Rough figures, taken from calculations and perturbed at random.

The E_bind (S_Si• + Te_Si• → (S_Si-Te_Si)••, > 0 is attractive) that approximate r2SCAN assigns to the complex formed by a substitutional Te impurity and a substitutional S impurity in diamond cubic Si is about 1.7 eV.
The value we adopt for the approximate r2SCAN strongest segregation energy of Ir alloyed with Pd (T = 500 K) is -1.09 eV.
Density functional theory with approximate HSE06 puts the metastable Ec − ε(0/−) for La on Zr's site next to Sc on Zr's site in monoclinic ZrO2 (P21/c) (remark: the host may rearrange around La_Zr–Sc_Zr(0)) at about 3.5 eV.
The conduction band discontinuity ΔEc (positive if higher in SiO₂) that approximate r²SCAN+rVV10 with HSE06 band edges assigns to the I4̄2d SiO₂ (110)/Pca2₁ HfO₂ (100) heterointerface is about 0.5 eV.
[approximate HSE06] The Ec − ε(+/0) for the complex formed by In incorporated on the Sn sublattice and Al incorporated on the Sn sublattice in rutile SnO₂ (remark: the host may rearrange around Al_Sn–In_Sn(+1)) is 1.58 eV.
